A fitted model's guesses for materials that may not exist (not calculations)

ML-r²SCAN, quasi-harmonic to first order gives Y5ZrB3 (P-6m2) a mean linear thermal expansion coefficient at 300 K from r2SCAN of 9.2 ppm/°C. ML-r2SCAN meta-GGA predicts that Lu2Zn17Mo2W4 (P-42m) has a plasma energy ħω_p of 2.47 eV. ML-RPBE gives the monoclinic Pt₃Fe₅Sc₂Y₂ (001) surface (P2/m) an E_ads(C) from RPBE of 1.84 eV. ML-RPBE gives the tetragonal Fe₅VZr₂B₂ (301) surface (P4/mbm) an E_ads(S) from RPBE of -2.99 eV.